{"formula": "Tl2MoO4", "sg": "P-3m1", "case": "oxygen-on-thallium antisite defect", "xc": "ML-r2SCAN with HSE06 band edges", "remark": "further charges may be stable", "charge-state transition level (0/+) referenced to the VBM [eV]": 0.89}